Estimates, from a fitted model

Columns: ML-estimated elastic constant C44 [GPa]; ML-estimated characteristic Debye temperature [K]; ML-estimated formation enthalpy [eV atom⁻¹]; ML-estimated heat conductivity [W/(cm K)]; ML-estimated point of fusion [K]
Tb2Ru2O7 | 94, 475, -2.5, 0.0393, 2017
Ni0.6Pt0.4 (Fm-3m, No. 225) | 114, 332, -0.09, 0.89, 1706
MoNbPt | 82, 325, -0.38, 0.182, 2152
Cu2.3594Pt0.5898Al0.9088Be0.142 | 71, 340, -0.36, 0.378, 1268
Ge0.99Si0.01O2 | 63, 502, -2.0, 0.299, 1406
AsO (Fm-3m) | 11.7, 224, -0.9, 0.079, 660
Ti(TeO4)2 | 87, 493, -1.6, 0.058, 1289
Tm0.98Ca0.02 | 27.9, 193, -0.07, 0.111, 1702